Estimates for ideal, clean interfaces

ML-estimated r²SCAN+rVV10 gives I4/mmm In(001) on Cmc21 K2Se3(010) (remark: this method failed a lab check: work of separation) an interface separation energy of 1.23 J m⁻².
ML-estimated r²SCAN+rVV10 predicts that Immm Na2PtO2(011) on top of R-3c RhF3(01-12) has an interface separation energy of 1.36 J m⁻².
ML-estimated r²SCAN+rVV10 gives Cc Cu2SiS3(010) on top of P-3m1 Ba3MgNb2O9(11-20) an interface separation energy of 1.09 J m⁻².
ML-estimated r²SCAN+rVV10 gives I4/mmm SnF4(001) on top of P-3m1 SrMg2Bi2(0001) an interface separation energy of 0.88 J m⁻².
ML-estimated r²SCAN+rVV10 gives Pm-3m SrMg(100) on top of I4/mcm Mo5Si3(100) an interface separation energy of 2.69 J m⁻².
ML-estimated r²SCAN+rVV10 predicts that Pa-3 CuS2(100) on top of Pm-3m NbO(100) has an interface separation energy of 3.85 J m⁻².
ML-estimated r²SCAN+rVV10 gives Fm-3m ScSb(100) on P-62m Yb3Si5(10-11) an interface separation energy of 1.04 J m⁻².
ML-estimated r²SCAN+rVV10 gives R-3c Ga2O3(10-11) on top of P-421m BaTe3(100) an interface separation energy of 0.93 J m⁻².
ML-estimated r²SCAN+rVV10 gives P4/nmm Ba2OTe(001) on top of Pnma CaTiO3(010) an interface separation energy of 0.55 J m⁻².
ML-estimated r²SCAN+rVV10 gives C2/c Cu6Sn5(001) on top of R-3m Bi4Se3(0001) an interface separation energy of 0.74 J m⁻².
ML-estimated r²SCAN+rVV10 gives P63/mmc Nb2GaC(0001) on R-3 ZnSnF6(01-12) (remark: this method failed a lab check: work of separation) an interface separation energy of 2.65 J m⁻².
ML-estimated r²SCAN+rVV10 predicts that Pm-3m TmAu(100) on Fm-3m KBr(100) (remark: this method failed a lab check: work of separation) has an interface separation energy of 0.49 J m⁻².
ML-estimated r²SCAN+rVV10 predicts that P42/mnm V8N(110) on top of P-4m2 InGaSb2(112) [zincblende (110)] (remark: this method failed a lab check: work of separation) has an interface separation energy of 2.8 J m⁻².
ML-estimated r²SCAN+rVV10 predicts that Ima2 Sr2In2O5(100) on top of F-43m InP(100) has an interface separation energy of 2.72 J m⁻².
ML-estimated r²SCAN+rVV10 predicts that Cmcm SrSn(001) on top of R-3m Ti5Al2C3(0001) has an interface separation energy of 2.01 J m⁻².
ML-estimated r²SCAN+rVV10 gives I-42d MgGeP2(100) on top of Fm-3m SrF2(110) an interface separation energy of 0.24 J m⁻².
ML-estimated r²SCAN+rVV10 predicts that P6/mmm VB2(10-11) on top of P-4m2 AlInAs2(112) [zincblende (110)] (remark: this method failed a lab check: work of separation) has an interface separation energy of 1.39 J m⁻².
ML-estimated r²SCAN+rVV10 predicts that Pnma ScAlO3(110) on top of P63/mmc MoSe2(0001) has an interface separation energy of 0.34 J m⁻².
ML-estimated r²SCAN+rVV10 predicts that the Na(110)/ZnTiO3(10−14) interface (remark: this method failed a lab check: a work of adhesion's change between two substrates) has a work of interfacial separation per unit area of 1.15 J m⁻².
ML-estimated r²SCAN+rVV10 predicts that P63/mmc NiSb(0001) on top of Cmcm BaZnOS(110) (remark: this method failed a lab check: work of separation) has an interface separation energy of 1.73 J m⁻².
ML-estimated r²SCAN+rVV10 predicts that P-62m TaN(10-10) on Cmcm SnSe(111) (remark: this method failed a lab check: work of separation) has an interface separation energy of 2.26 J m⁻².
ML-estimated r²SCAN+rVV10 gives I41/amd YSi2(001) on Fm-3m Ir2P(100) an interface separation energy of 6.89 J m⁻².
ML-estimated r²SCAN+rVV10 gives Fm-3m Co2MnSi(110) on P63/mmc WS2(0001) (remark: this method failed a lab check: work of separation) an interface separation energy of 0.62 J m⁻².
ML-estimated r²SCAN+rVV10 predicts that Fd-3m SrPd2(111) on top of P-31m PbSb2O6(11-20) (remark: this method failed a lab check: work of separation) has an interface separation energy of 2.14 J m⁻².